Learned estimates of DFT results (not calculations):

[ML-r²SCAN+rVV10] film of Cr(100) on PdHg(110) (remark: this method failed a lab check): work of separation W_sep = 2.4 J/m2
[ML-r²SCAN+rVV10] film of BAsO4(100) on ZnO(0001)B, coincidence cell 2 (remark: this method failed a lab check): work of separation W_sep = 1.3 J/m2
[ML-r²SCAN+rVV10] film of AlGaAs2(001) [zincblende (100)] on HfSiO4(110) (remark: this method failed a lab check): work of separation W_sep = 0.4 J/m2
[ML-r²SCAN+rVV10] film of HfRu(111) on MoSe2(0001) (remark: this method failed a lab check): work of separation W_sep = 1.6 J/m2
[ML-r²SCAN+rVV10] film of HfIr3(100) on Y3TaO7(010), coincidence cell 2 (remark: this method failed a lab check): work of separation W_sep = 1.6 J/m2
[ML-r²SCAN+rVV10] I4/m Ti5Se4(100) on Fd-3m C(100), fit 3 (remark: this method failed a lab check): work of separation W_sep = 2.0 J/m2
[ML-r²SCAN+rVV10] Pnma Ca2Sn(100) on P6/mmm BaAg5(0001) (remark: this method failed a lab check): work of separation W_sep = 1.5 J/m2
[ML-r²SCAN+rVV10] film of Pd2B(101) on cubic HfO2(110) (remark: this method failed a lab check): work of separation W_sep = 1.5 J/m2
[ML-r²SCAN+rVV10] film of monoclinic HfZrO4(001) [ferroelectric hafnia (100)] on PbTi3O7(001) (remark: this method failed a lab check): work of separation W_sep = 1.9 J/m2
[ML-r²SCAN+rVV10] film of LaLuO3(100) on ScAlN2(110) [wurtzite (10-10)] (remark: this method failed a lab check): work of separation W_sep = 2.0 J/m2
[ML-r²SCAN+rVV10] film of TiPtSn(110) on AuZn(110) (remark: this method failed a lab check): work of separation W_sep = 2.8 J/m2
[ML-r²SCAN+rVV10] film of SrZrN2(10-14) on NaBr(110) (remark: this method failed a lab check): work of separation W_sep = 0.5 J/m2